Machine-learning estimates, not calculations

α-Al2O3 (space group No. 167), F-for-O substitution complexed with a Li-for-Al substitution (F_O–Li_Al)
functional: surrogate HSE06
remark: shallow levels aren't counted
(0/1-) acceptor level above the valence band: 1.14 eV

HfZrO4 (space group Pc), Ga on Hf's site next to Si on Zr's site, an ordered alloy
functional: ML-predicted HSE06
remark: shallow levels aren't counted
(2+/1+) double donor level above the valence band: 0.54 eV

rhombohedral LaAlO3 (space group No. 167), La vacancy defect complexed with Ni at an interstitial site (v_La–Ni_i)
functional: ML-estimated HSE06
remark: shallow levels aren't counted
(2+/1+) double donor level above the valence band: 0.54 eV

polar orthorhombic HfO2 (space group No. 29), In-for-Hf substitution complexed with a Zr-for-Hf substitution (In_Hf–Zr_Hf)
functional: surrogate HSE06
remark: shallow levels aren't counted
(1+/0) donor level above the valence band: 0.47 eV

4H-SiC, Ge-for-Si substitution complexed with Mn at an interstitial site (Ge_Si–Mn_i)
functional: ML-HSE06
remark: shallow levels aren't counted
(3+/2+) triple donor level above the valence band: 0.11 eV

beta-Ga2O3, Mo-for-Ga substitution complexed with an O interstitial (Mo_Ga–O_i)
functional: ML-HSE06
remark: shallow levels aren't counted
(3+/2+) triple donor level above the valence band: 1.15 eV

cubic ZnSe, Ca-for-Zn substitution complexed with antisite Zn on the Se sublattice (Ca_Zn–Zn_Se)
functional: ML-estimated HSE06
remark: shallow levels aren't counted
(2+/1+) double donor level above the valence band: 1.49 eV

wurtzite ZnO, C at an interstitial site complexed with a Zn interstitial (C_i–Zn_i)
functional: ML-HSE06
remark: shallow levels aren't counted
(4+/3+) transition level above the valence band: 0.13 eV